Estimates, from a fitted model

For each compound: ML-estimated C11 [GPa]; ML-estimated shear modulus [GPa]; ML-estimated Debye temperature Θ_D [K]; ML-estimated mean atomic volume [Å³ per atom]
KCl₀.₁₇F₀.₈₃ | 56 14.4 302 22
Ca₀.₉₉Mn₀.₀₁O₂H₂ | 102 20.9 408 10.8
Cu0.99Au0.01 (Fm-3m) | 168 48.6 338 11.8
Ni₀.₃₈₂Fe₂.₀₈₆₄Ti₀.₅₂₁₆O₄ | 244 56 511 10.7
Dy3O4 | 219 65 370 15.1
MoAu₈ | 188 27.6 149 16.7
Sc₀.₃Y₀.₇S | 231 52 349 19.7
FeO3Te | 106 35.3 338 13.4
Y₅Ga₃Rh₂ | 118 36.2 263 22
Sc₃Zn₃P₅ | 164 51 416 18.5
Os₀.₅₈Ru₀.₄₂ (P6₃/mmc) | 693 247 501 13.8
Hf₀.₉Zr₀.₁ | 171 52 231 22
Cl₀.₂Pd₀.₈ | 174 34.2 240 15.8
Pr₂Ti₂O₇ | 300 82 500 12.4
Dy₃Cd₂I₉Br₄ | 33.6 7.6 115 38
LiNaSeO₄ | 67 21.7 379 13.0
Cr₁.₆Ni₀.₄ | 277 95 517 11.9
RhClO | 185 27.3 261 16.1
K₃NaCr₂S₈ | 33.5 8.3 217 26
CoFe₂ (Fd3̄m) | 230 81 472 11.8
Ni54Co23Al23 | 224 76 444 11.5
GdLa2B2C | 158 42.2 287 19.7
Mo₃Sb₄Te₃ | 163 57 275 23
Zn₀.₆₆₆Mg₀.₀₇₄Fe₀.₁₈Co₀.₀₈Al₁.₉₉O₄ (Fd3̄m) | 293 103 757 9.5